These calculated values have been blurred a little, so none is exact.

We consider a-Ti<sub>0.50</sub>Si<sub>0.50</sub>/Si (contact sample 26, dopant: B_Si, plane 3, site 2, NN: 4 Si), for which the approximate r2SCAN (Ansatz, unrelaxed, k points: 4) impurity segregation energy from the bulk is about -0.76 eV.
The approximate HSE06+SOC (Ansatz) result for the impurity segregation energy from the bulk of substitutional In on Si site 10, coordinated by 4 Ti and 3 Si, on the film side of the interface between Si and amorphous Ti<sub>0.50</sub>Si<sub>0.50</sub> (wide sample 10) is about -1.9 eV.
Our approximate r2SCAN (VASP, relaxed) estimate of the impurity segregation energy from the bulk for a-Ti<sub>0.50</sub>Ge<sub>0.50</sub>/Ge (contact sample 1, dopant: Se_Ge, plane 4, site 1, NN: 4 Ge) is -0.57 eV.
Within the approximate r2SCAN (VASP, unrelaxed) approximation, the impurity segregation energy from the bulk for the selenium impurity replacing germanium at site 1, surrounded by 5 Ti and 1 Ge, inside the amorphous Ti<sub>0.50</sub>(Si,Ge)0.50 film contacting Si<sub>0.5</sub>Ge<sub>0.5</sub> (wide sample 3) takes the value -3.2 eV.
In the approximate r2SCAN (Ansatz, on VASP's structure) description of the As dopant occupying the Ge position surrounded by 3 Ti and 2 Si within amorphous Ti<sub>0.33</sub>(Si,Ge)0.67 in contact with Si<sub>0.5</sub>Ge<sub>0.5</sub> (site 5 of sample 3), the impurity segregation energy from the bulk is about -0.98 eV.
The impurity segregation energy from the bulk for a substitutional antimony impurity at the amorphous-Co<sub>0.50</sub>Si<sub>0.50</sub>-on-Si contact (sample 2, atomic plane 1, Si site 3, first shell of 4 Co and 2 Si), according to approximate HSE06 (VASP, unrelaxed), is -1.41 eV.
